Machine-learning estimates, not calculations

formula, space group, case, functional, remark, result
monoclinic ZrO2, P21/c, C on Zr's site next to Ca on Zr's site, estimated HSE06, shallow levels aren't counted, (4−/2−) defect level above the top of the valence band 4.58 eV
4H-carborundum, -, S_C-S_C, ML-estimated HSE06, shallow levels aren't counted, (0/+) defect level above the top of the valence band 2.82 eV